Surrogate-model predictions

| formula | method | remark | work of separation [J/m²] |
|---|---|---|---|
| I4/mcm TiSb2(101) on I41/a BaWO4(101) | ML-estimated r2SCAN+rVV10 | this method failed a lab check: work of separation | 0.73 |
| film of cubic trivanadium silicide (110) on chalcopyrite magnesium germanium arsenide (110) | ML-estimated r2SCAN+rVV10 | this method failed a lab check: work of separation | 3.57 |